* ZrK8As4 (Fd-3m, no. 227): ML-r2SCAN+rVV10 specific heat c_v at 298 K 0.45 kJ/(kg K)
* PdCoFeO4 (Imma, no. 74): ML-r2SCAN+U specific heat c_v at 298 K 0.46 kJ/(kg K)
* HgAl6Mg2Se6S6 (P1, no. 1): ML-r2SCAN+rVV10 specific heat c_v at 298 K 0.43 kJ/(kg K)
* Ag2ZrP2 (P-3m1, no. 164): ML-r2SCAN specific heat c_v at 298 K 0.32 kJ/(kg K)
* MoAc2LiO6 (P21/c, no. 14): ML-r2SCAN specific heat c_v at 298 K 0.32 kJ/(kg K)
* CdZr4(AsO4)6 (R-3): ML-r2SCAN specific heat c_v at 298 K 0.48 kJ/(kg K)
* Ga2CuCl6 (Pnnm): ML-r2SCAN specific heat c_v at 298 K 0.51 kJ/(kg K)
* PtMg2 (Fd-3m, no. 227): ML-r2SCAN specific heat c_v at 298 K 0.28 kJ/(kg K)
* Cs4MnBr6 (R-3c): ML-r2SCAN+U+rVV10 specific heat c_v at 298 K 0.25 kJ/(kg K)
* ReSe2F3 (P21/c, no. 14): ML-r2SCAN+rVV10 specific heat c_v at 298 K 0.32 kJ/(kg K)
* Ga3In2Cd7As5S7 (R3m, no. 160): ML-r2SCAN+rVV10 specific heat c_v at 298 K 0.30 kJ/(kg K)
* I2MgCoO6 (Fm-3m): ML-r2SCAN specific heat c_v at 298 K 0.46 kJ/(kg K)
* MoBiO3 (P21/c, no. 14): ML-r2SCAN specific heat c_v at 298 K 0.29 kJ/(kg K)
* Rb2Be8Sb3As3 (P21): ML-r2SCAN specific heat c_v at 298 K 0.39 kJ/(kg K)
* Ca3GaB6PO12 (R3m): ML-r2SCAN specific heat c_v at 298 K 0.71 kJ/(kg K)
* NiCa3Sb2O9 (P63/mmc, no. 194): ML-r2SCAN+U specific heat c_v at 298 K 0.51 kJ/(kg K)
* CuMnGe (P3m1, no. 156): ML-r2SCAN specific heat c_v at 298 K 0.37 kJ/(kg K)
* TcAgTlCl6 (P-31c, no. 163): ML-r2SCAN+rVV10 specific heat c_v at 298 K 0.34 kJ/(kg K)
* Sr5Ca15Al4Cu4Ni12 (Fmm2): ML-r2SCAN specific heat c_v at 298 K 0.45 kJ/(kg K)
* Sn2La6C (Fm-3m, no. 225): ML-r2SCAN+rVV10 specific heat c_v at 298 K 0.20 kJ/(kg K)
* europium(II) hydride (EuH2) (Fm-3m, no. 225): ML-r2SCAN specific heat c_v at 298 K 0.26 kJ/(kg K)
* FeSeO4Br (C2/c, no. 15): ML-r2SCAN+U specific heat c_v at 298 K 0.49 kJ/(kg K)
* IrSnRbH6 (F-43m, no. 216): ML-r2SCAN specific heat c_v at 298 K 0.29 kJ/(kg K)
* Sn5O2(PO4)2 (P-1): ML-r2SCAN specific heat c_v at 298 K 0.38 kJ/(kg K)